Machine-learning estimates for materials that may not exist.

We ran ML-DFT-r2SCAN on MoPt2Si3 on InAs(001) and found that its interface energy E_int is 0.8 J m⁻².
We ran ML-DFT-r2SCAN on Hg-doped Rh at 450 K and found that its grain boundary segregation free energy is -0.7 eV.